Estimates, from a fitted model

For each compound: ML-estimated band gap [electron-volts]; ML-estimated bulk modulus [GPa]; ML-estimated formation enthalpy per atom [eV/atom]
GaLiNa2H6 3.91 24 -0.20
Lu0.2Pr0.8VO4 3.34 120 -3.14
Mn2SrO2 1.13 90 -2.04
Bi1.81Sb0.19Te3 0.17 36 -0.16
Ce0.8Zr0.2O2 3.13 190 -3.76
CoGdO3 1.27 180 -2.59
WBiN3 1.24 110 -0.03
Cs3Sb1.4In0.6Cl9 2.97 14 -1.64
Nd0.9Eu0.1H3O3 5.23 65 -2.08
Eu0.6Ca0.4HCl 2.40 39 -1.80
Ga2TiPbSe6 1.44 35 -0.81
K3Nb3Si1.9Ge0.1O13 3.83 110 -2.84
Ti3Ag2O7 (P2_1/m) 2.72 130 -2.49
Ga3GeAg3Se8 1.87 42 -0.49
C4H19Cs19Hg7N3.4As0.6Se19 1.97 14 -0.59
NbYBa2S6 1.49 67 -1.98
HgAg2Cd3Sb2S8 1.94 38 -0.41
CoBaNO (Cmcm) 0.66 80 -1.32
RbSiInSe4 2.64 20 -0.90
Ag2EuSiS4 2.27 51 -1.05
Gd4.77Ga3.23O12 5.00 140 -3.21
AgCaSeF 2.48 64 -2.14
La1.4Nd0.6SrAl2O7 5.33 160 -3.62
Ga0.19In0.81P 1.61 71 -0.38
CaMnBi2O8 (C2/m) 1.70 110 -1.61
GdFeO2.99N0.01 (Pnma) 2.19 190 -2.83
Zn0.5Mn0.5SiN2 3.78 200 -1.03
Bi2Mn2S3O2 1.16 57 -1.04
SnSe0.95S0.05 0.87 33 -0.45
Lu0.17Yb0.83VO4 3.73 140 -3.15
Sr0.9Ca0.1GeO3 4.31 140 -2.64
WMgHfCa4O10 3.82 140 -3.22